Approximate values from a learned model (not first-principles results):

Ti10Zn3Cu3 (P-31m) by ML-r2SCAN meta-GGA -> shear modulus μ 54 GPa